These calculated values have been blurred a little, so none is exact.

For reference, the approximate r²SCAN+rVV10 with HSE06 band edges valence offset (film less substrate) for the orthorhombic Sc2Se3 (001)/cubic Bi2Sn2O7 (110) heterointerface is about 2.77 eV.
For the valence offset (film less substrate) of the B1 MgO (100)/stannite-type Cu2CdSnTe4 (001) heterointerface, approximate r²SCAN+rVV10 with HSE06 band edges yields -1.8 eV.
For a system consisting of Pnma GeSe(001) on P-3m1 Ge2Sb2Te5(0001), the approximate r²SCAN+rVV10 with HSE06 band edges valence offset (film less substrate) is about 0.09 eV.
Our approximate r²SCAN+rVV10 with HSE06 band edges estimate of the valence offset (film less substrate) for the tetragonal BaHfN2 (001)/orthorhombic RuP2 (101) heterointerface is 0.57 eV.
The approximate r²SCAN+rVV10 with HSE06 band edges result for the valence offset (film less substrate) of the tetragonal BiOF (001)/cubic CuBr (100) heterointerface is -2.16 eV.
Modelling the orthorhombic LaYO3 (110)/6H SiC (0001)B heterointerface with approximate r²SCAN+rVV10 with HSE06 band edges, one finds that the valence offset (film less substrate) is -2.55 eV.
Approximate r²SCAN+rVV10 with HSE06 band edges puts the valence offset (film less substrate) for the rhombohedral YOF (0001)/trigonal ZrSe2 (0001) heterointerface at -1.41 eV.
If approximate r²SCAN+rVV10 with HSE06 band edges is used for the zinc-blende BN (110)/trigonal GeO2 (10-11) heterointerface, the resulting valence offset (film less substrate) is 1.39 eV.
The approximate r²SCAN+rVV10 with HSE06 band edges prediction for the valence offset (film less substrate) of the tetragonal Ba4Sb2O (101)/trigonal SrMg2Sb2 (0001) heterointerface is about 0.0 eV.
With approximate r²SCAN+rVV10 with HSE06 band edges, the valence offset (film less substrate) for the hexagonal MoS2 (0001)/apatite Ca5P3O12F (0001) heterointerface is about 1.7 eV.
This section concerns Pnma Sn2S3(001) on R-3m Ca2PI(0001), whose valence offset (film less substrate) in approximate r²SCAN+rVV10 with HSE06 band edges is about 0.10 eV.
For the valence offset (film less substrate) of the hexagonal InN (11-20)/cubic CuBr (110) heterointerface, approximate r²SCAN+rVV10 with HSE06 band edges yields about -0.24 eV.
